# Neural-network predictions for materials that may not exist (not simulated directly)

InYCo2 (Amm2, no. 38) by ML-r²SCAN => bulk/shear modulus ratio 2.05